Machine-learning estimates, not calculations

When Pd(001) on Ca-ended CaZrO3(010) (orthorhombic perovskite structure) is calculated with ML-r2SCAN+rVV10 (remark: this method failed a lab check: a work of adhesion's change between two substrates), the work of separation W_sep is 1.3 J m-2. We ran ML-r2SCAN+rVV10 on spinel ZnRh₂O₄ (110) with a SiC (110) (F4̄3m) overlayer and found that its work of separation W_sep is 3.5 J m-2. When tetragonal Mo₅Ge₃ (110) with a C40 TaGe₂ (0001) overlayer is calculated with ML-r2SCAN+rVV10, the work of separation W_sep is 3.6 J m-2. We ran ML-r2SCAN+rVV10 on P63/mmc Er(10-11) on I4/mmm VNi3(101) and found that its work of separation W_sep is 4.2 J m-2. We ran ML-r2SCAN+rVV10 on rock-salt LiI (110) with a cubic ScSe (100) overlayer (remark: this method failed a lab check: work of separation) and found that its work of separation W_sep is 0.3 J m-2. When cubic TiIr₃ (100) with a L12 CuAu₃ (110) overlayer is calculated with ML-r2SCAN+rVV10, the work of separation W_sep is 4.1 J m-2. We ran ML-r2SCAN+rVV10 on hexagonal Li₃P (101̄0) with a Mn5Si3-type Y₅Si₃ (0001) overlayer (remark: this method failed a lab check: work of separation) and found that its work of separation W_sep is 1.4 J m-2. We ran ML-r2SCAN+rVV10 on cubic Cu₃TaS₄ (100) with a C15 ScNi₂ (100) overlayer (remark: this method failed a lab check: work of separation) and found that its work of separation W_sep is 2.1 J m-2. When GaSe (0001) (P6₃/mmc) with a cubic RhSi (111) overlayer is calculated with ML-r2SCAN+rVV10 (remark: this method failed a lab check: work of separation), the work of separation W_sep is 1.3 J m-2. We ran ML-r2SCAN+rVV10 on orthorhombic CaCl₂ (010) with a monoclinic Ga₄GeO₈ (001) overlayer and found that its work of separation W_sep is 0.7 J m-2. We ran ML-r2SCAN+rVV10 on Co (0001) on a MoN (101̄0) substrate (remark: this method has passed no lab check, and failed one on pairs that react) and found that its work of separation W_sep is 3.1 J m-2. When cubic TiW (110) [bcc (110)] with a β′-TaRu (111) overlayer is calculated with ML-r2SCAN+rVV10, the work of separation W_sep is 4.9 J m-2.